Neural-network predictions for known or invented materials (not simulated directly):

nickel tungsten sulfide (NiWS4) (space group Ibam) was studied in ML-r2SCAN+rVV10, where its isotope-pure κ_ph at room temperature, averaged over directions (BTE, r2SCAN) equals 10.6 W/(m·K).
rubidium beryllium phosphide (Rb4BeP2) (space group R-3m) was studied in ML-r2SCAN+rVV10, where its direction-averaged coefficient of linear thermal expansion (CLTE) at room temperature equals 25.7 ×10⁻⁶ K⁻¹.
Within ML-r2SCAN+U, a neutral missing O atom (VO) in technetium nickel bismuth oxide (TcNi3Bi6O16) (space group P212121) (O-rich) is found to have a defect formation enthalpy ΔH_f of 1.10 eV.
Y3Si5 on AlGaN2(10-10) was studied in ML-DFT (r2SCAN), where its specific interface energy γ_i equals 0.44 J/m².
melt-quenched amorphous As–Sb–Te–Se (10 at.% As, 24 at.% Sb, 59 at.% Te and 7 at.% Se) was studied in ML-hybrid DFT (HSE06) (remark: a learned potential made the glass), where its estimated band gap excluding tail states equals 1.22 eV.
the Ag (100)–1L Sb2Te3 interface was studied in ML-r2SCAN+rVV10 with HSE06 band edges (remark: this method failed a lab check), where its electron injection barrier equals -0.30 eV.
Within ML-DFT (r2SCAN), the Hf-Ga-Al compound Hf3Ga3Al2 (space group Cmcm) is found to have an E_f of -0.50 eV atom⁻¹.
Ba2SbTe5Ru3Br (space group P-1) was studied in ML-r2SCAN+rVV10, where its E_f equals -0.87 eV atom⁻¹.
Within ML-hybrid DFT (HSE06), the (11-3) surface plane of CsSeO2F (space group P21/m) (from the bulk band edges) is found to have an ionization potential of 7.07 eV.
The (10-11) surface plane of Zr2TaC2N (space group P63/mmc) was studied in ML-DFT (r2SCAN), where its γ_surf equals 2.54 J/m².
Within ML-hybrid DFT (HSE06), calcium silver iridium fluoride (CaAgIrF6) (space group P-31c) is found to have an estimated bandgap of 3.87 eV.
Within ML-r2SCAN with HSE06 band edges, the Zr3In–AlN (0001) interface (remark: this method failed a lab check) is found to have an electron injection barrier of 2.77 eV.
Within ML-r2SCAN with HSE06 band edges, interstitial Hf (Hf_i) in nickel hafnium oxide (Ni2Hf3O8) (space group P63mc) (Δμ at the growth limit of lowest defect ΔH_f) (remark: further charges may be stable) is found to have a formation energy with the Fermi level at midgap of 2.09 eV.
Pb2B2S5 (space group P41212) was studied in ML-DFT (r2SCAN), where its effective hole mass equals 1.55 m₀.
the Y-Ga-Sn-Bi compound YGaSn2Bi4 (space group Pmmm) was studied in ML-r2SCAN+rVV10, where its E_f equals -0.14 eV atom⁻¹.
F on the O site (FO) in gallium aluminum oxide (Ga7AlO12) (space group P-1) was studied in ML-hybrid DFT (HSE06) (remark: further charges may be stable), where its transition level ε(+/0) measured from the VBM equals 4.41 eV.
the La-Zr-Al-Cu compound La2Zr3Al5Cu5 (space group P-1) was studied in ML-DFT (r2SCAN), where its plasma frequency equals 2.28 eV.
cesium gadolinium telluride (CsGdTe2) (space group R-3m) was studied in ML-r2SCAN and r2SCAN+rVV10, where its static ε_r equals 12.1.
Within ML-DFT (r2SCAN), Ra2PoO4 (space group I4/mmm) is found to have an effective hole mass of 0.220 m₀.
Within ML-r2SCAN+rVV10 with HSE06 band edges, the graphite–1L WS2 interface (remark: this method failed a lab check) is found to have an electron injection barrier of 0.71 eV.
Interstitial Br in Ba2(BO3)Br (space group P321) was studied in ML-r2SCAN with HSE06 band edges (remark: further charges may be stable), where its transition level ε(0/-) measured from the VBM equals 1.58 eV.
VCl2·2H2O (space group C2/m) was studied in ML-DFT (r2SCAN), where its optical dielectric constant calculated with r2SCAN equals 2.86.
palladium platinum boride (PdPtB) (space group P2/m) was studied in ML-DFT (r2SCAN), where its plasma frequency equals 5.76 eV.
Sr2BiSb2PdRh (space group Immm) was studied in ML-r2SCAN+rVV10, where its shear modulus G equals 25.8 GPa.
Within ML-r2SCAN+rVV10 with HSE06 band edges, IrO2 (100)/BaAgP (10-10) (remark: this method failed a lab check) is found to have an electron injection barrier of 0.82 eV.
Within ML-DFT (r2SCAN), an amorphous SiO2/HfO2 gate stack with 75% Ra–25% Ti oxide dipole layer (remark: a learned potential made the glass; this method failed a lab check; the HfO2 is largely crystalline) is found to have a ΔVt of -0.930 V.
Within ML-r2SCAN+U and HSE06, calcium manganese chloride (Ca4MnCl10) (space group P21) is found to have a static ε_r of 8.6.
MgNi7Te8O24 (space group P4/mmm) was studied in ML-hybrid DFT (HSE06), where its estimated bandgap equals 3.69 eV.
Within ML-DFT (r2SCAN), the (101) surface plane of Be4AlSbSe4 (space group Cmc21) is found to have an ionization potential of 5.57 eV.
Within ML-DFT (r2SCAN), melt-quenched amorphous Si-Ca-O-N (cation ratio Si:Ca = 59:41, N/(N+O) = 0.28) (remark: a learned potential made the glass) is found to have a static dielectric constant of 9.6.
Within an ML model of a dielectric-dependent hybrid + spin-orbit coupling, PbTiO3/K0.5Ag0.5TaO3, coherently strained to (001)-oriented LaAl0.25Sc0.75O3 (remark: this method failed a lab check) is found to have a conduction band offset E_c(second layer) − E_c(first layer) of 0.32 eV.
One strontium and one iridium atom with their lattice sites swapped in strontium iridium fluoride (SrIrF6) (space group R-3) (charge: 0) was studied in ML-DFT (r2SCAN), where its formation energy of a pair of neighbouring anti-site defects equals 3.49 eV.